# ML estimates for possibly hypothetical materials (not simulated directly)

* Ca2Y10Sb9As3 (11-20) surface (space group R3m, no. 160): ML-RPBE adsorption energy of H by RPBE -0.20 eV
* TbMgCo4 (space group F-43m), (111) surface: ML-RPBE adsorption energy of CO by RPBE -2.09 eV
* Ti3Bi (110) surface (space group I-4, no. 82): ML-RPBE adsorption energy of O by RPBE -2.91 eV
* Cr7FeBMo7Se16S16 (101) surface (space group I4/mmm, no. 139): ML-RPBE adsorption energy of CH3 by RPBE 0.38 eV
* Mn3Al4SnSb2S7 (010) surface (space group P-1, no. 2): an ML model of the study of adsorption in HSE06 (starting from r²SCAN+rVV10's structures) adsorption energy of O by HSE06 0.01 eV
* Hf2TiC3 (10-12) surface (space group P-3m1, no. 164): ML-RPBE adsorption energy of O by RPBE -0.04 eV
* Li3Tl2RhO6 (100) surface (space group C2/m, no. 12): an ML model of the study of adsorption in HSE06 (starting from r²SCAN+rVV10's structures) adsorption energy of H by HSE06 -1.10 eV
* In4Ga8Pd12Pt15 (321) surface (space group I4/m, no. 87): ML-DFT (r2SCAN) adsorption energy of F by r2SCAN -0.43 eV
* Sr5Mg15In2Ge8 (space group P4mm), (001) surface: ML-DFT (r2SCAN) adsorption energy of CO by r2SCAN -0.72 eV
* Th3NbAl2Cu3 (010) surface (space group Pmmm, no. 47): ML-RPBE adsorption energy of N by RPBE -2.16 eV
* CoSbAs (102) surface (space group P212121, no. 19): ML-RPBE adsorption energy of H by RPBE -0.11 eV
* Co2CrSi (107) surface (space group I4/mmm, no. 139): ML-DFT (r2SCAN) adsorption energy of H by r2SCAN -0.89 eV